Surrogate-model predictions

| Crystal | Method | Work of separation W_sep [J/m^2] |
|---|---|---|
| InNbO4(010)/hexagonal GaN(10-10) junction | ML-r2SCAN+rVV10 | 2.21 |